compound  method  remark  effective work function of the metal on the dielectric [eV]
Nb3Al on amorphous ZrO2  ML-DFT-r2SCAN  a learned potential made the glass; this method failed a lab check  3.88
film of Ru3Mo on amorphous ZrO2  ML-DFT-r2SCAN  a learned potential made the glass; this method failed a lab check  4.36
Zr3Pb on amorphous HfO2  ML-DFT-r2SCAN  a learned potential made the glass; this method failed a lab check  3.53
film of crystalline Ti3HfN4 on amorphous ZrO2, with 2 O/nm² at the interface  ML-DFT-r2SCAN  a learned potential made the glass; this method failed a lab check  3.95
crystalline ScBeC2 on amorphous Al2O3  ML-DFT-r2SCAN  a learned potential made the glass; this method failed a lab check  3.57
film of Y3Cr on amorphous Al2O3  ML-DFT-r2SCAN  a learned potential made the glass; this method failed a lab check  3.40
film of crystalline NbZrN2 on amorphous Al2O3, with 7 O/nm² at the interface  ML-DFT-r2SCAN  a learned potential made the glass; this method failed a lab check  5.21
film of crystalline RhZnN2 on amorphous HfO2, with 2 O/nm² at the interface  ML-DFT-r2SCAN  a learned potential made the glass; this method failed a lab check  4.68
Rh3Mo on amorphous HfO2  ML-DFT-r2SCAN  a learned potential made the glass; this method failed a lab check  4.44
film of Rh3Pd on amorphous HfO2, with 7 O/nm² at the interface  ML-DFT-r2SCAN  a learned potential made the glass; this method failed a lab check  5.95
film of largely disordered CaMo on amorphous ZrO2, with 7 O/nm² at the interface  ML-DFT-r2SCAN  a learned potential made the glass; this method failed a lab check  3.49
film of Pb3Sn on amorphous SiO2  ML-DFT-r2SCAN  a learned potential made the glass; this method failed a lab check  3.96